Estimated by a model fitted to DFT

Calculations on AuZn(110) on top of TaNi2(110) with ML-predicted r²SCAN+rVV10 yield an interfacial work of separation of 3.38 J/m².

Calculations on Sc5Si3(0001) on top of yttrium phosphide (100) with ML-predicted r²SCAN+rVV10 yield an interfacial work of separation of 1.5 J/m².

Calculations on dizirconium silicide (101) on top of terbium monotelluride (100) with ML-predicted r²SCAN+rVV10 yield an interfacial work of separation of 1.63 J/m².

Calculations on Cmcm Ta3N5(001) on P3221 SiO2(10-10) with ML-predicted r²SCAN+rVV10 yield an interfacial work of separation of 2.93 J/m².

Calculations on Pt2Ge3(201) on top of lanthanum oxyfluoride (100) with ML-predicted r²SCAN+rVV10 (remark: this method failed a lab check: work of separation) yield an interfacial work of separation of 0.87 J/m².

Calculations on indium monotelluride (100) on top of TiW(100) [bcc (100)] with ML-predicted r²SCAN+rVV10 yield an interfacial work of separation of 2.51 J/m².

Calculations on Ni3Ge(100) on top of tin dioxide (100) with ML-predicted r²SCAN+rVV10 (remark: this method failed a lab check: work of separation) yield an interfacial work of separation of 2.23 J/m².

Calculations on calcium(001)/matlockite-structured lanthanum oxybromide (001) with ML-predicted r²SCAN+rVV10 (remark: this method failed a lab check: a work of adhesion's change between two substrates) yield an interfacial work of separation of 0.43 J/m².

With ML-predicted r²SCAN+rVV10, we obtain for nickel(111) on top of SrBi2O4(100) (remark: this method failed a lab check: work of separation) an interfacial work of separation of 0.86 J/m².

Calculations on Nb2B3(010) on top of boron(01-12) with ML-predicted r²SCAN+rVV10 (remark: this method failed a lab check: work of separation) yield an interfacial work of separation of 4.17 J/m².

With ML-predicted r²SCAN+rVV10, we obtain for palladium monogermanide (111) on top of lithium sulfide (111) (remark: this method failed a lab check: work of separation) an interfacial work of separation of 0.88 J/m².

With ML-predicted r²SCAN+rVV10, we obtain for gallium(111) on top of iridium trifluoride (10-14) (remark: this method failed a lab check: work of separation) an interfacial work of separation of 2.9 J/m².